# room-temperature ML-estimated highest optical phonon frequency for RbAgCl3
value = '260 cm⁻¹'